Estimates, from a fitted model

Columns: ML-estimated E_g [eV]; ML-estimated Debye temperature [kelvin]
Ni₃S₈Sb₂, 0.8 280
NaH₈N₃, 4.6 396
Na₂CuCl₄, 2.4 225
Ca₀.₃Ba₀.₇WO₄, 4.4 284
CsPbI₂.₈Br₀.₂, 1.8 106
Na₀.₃Cs₀.₇Hg₂IO₂ [P6₂22, hexagonal], 2.5 130
Sr₃In₂(PS₄)₄, 3.0 249
La₄MnAs₄O₁₀, 2.3 331
Ba₂Er₂PbO₆, 3.5 299
NiBiAs0.75P0.25O5, 3.1 346
Li₁.₂Cu₀.₈ZnSnS₄, 2.0 315
N₁₇H₁₃, 5.3 281
O₄Pd₃Y, 0.46 375
NaGa₀.₁Y₀.₉Si₂O₆, 7.1 560
Ba₀.₉₉Sr₀.₀₁HfSi₃O₉, 6.8 482
AgSb2Te3I, 0.77 146
Bi0.2GaAs0.8, 0.50 289
Na₁.₅Au₀.₅ZnGeS₄, 2.6 244
ZnLiAsS4, 2.6 275
CsSmSiSe₄, 2.7 166
CuGe(OH)₆, 3.6 478
Ca₀.₄Zn₀.₆Se, 2.8 258
MgSiAg₂Se₄, 2.5 197
Sr1.8Ca0.2RuO4, 0.58 432